Estimates from a network trained on simulations for real and hypothetical materials (not first-principles results)

ML-r2SCAN run on lithium yttrium indium germanide (Li₂Y₄InGe₄) (space group C2/m), (112̄) face finished: surface energy γ = 1.04 J/m^2
ML-r2SCAN+rVV10 with HSE06 band edges run on cubic LuMg (111) on wurtz-stannite AgCd₂GaS₄ (100) (remark: this method failed a lab check) finished: electron barrier height = 0.14 eV
ML-r2SCAN+rVV10 run on Ba₃GaS₄Cl (space group Pnma) finished: effective mass of a hole (m*h) = 1.67 m₀
ML-r2SCAN run on strontium lanthanum oxide (SrLa₂O₄) (space group Pnma), (001) face finished: IP = 5.15 eV
ML-r2SCANh run on Sb2WS5O3 (space group Pca21) finished: static dielectric constant = 16.8
ML-r2SCAN run on La₂CeScNi₂S₆ (space group I4mm) finished: predicted VBM–CBM gap = 0.00 eV
ML-r2SCAN run on Sr₃UO₆ (tristrontium uranate) (space group R3̄) finished: ε_elec from r2SCAN = 3.51
ML-r2SCAN run on yttrium strontium silicon oxide glass (Y₀.₅₉Sr₀.₂₆Si₀.₁₅O₁.₄₄₅) (remark: a learned potential made the glass) finished: predicted Eg (with band tails) = 3.94 eV
ML-r2SCAN+rVV10 with HSE06 band edges run on GaPO₄ (011̄2) (berlinite structure) with an Ir (111) overlayer finished: electron barrier height = 2.79 eV
ML-DD-RSH-CAM run on orthorhombic barium germanate, Oᵢ center (remark: further charges may be stable) finished: (0/-) acceptor level above the valence band = 4.68 eV
ML-r2SCAN run on ScHf4N5 (space group Immm) finished: predicted VBM–CBM gap = 0.00 eV
an ML model of the study of a defect (r2SCAN, against HSE06's band edges) run on Ba₂ZrCO₆ (space group P4bm), Oᵢ center (remark: further charges may be stable) finished: ΔEf of the defect at midgap under optimal growth conditions for its formation = 1.43 eV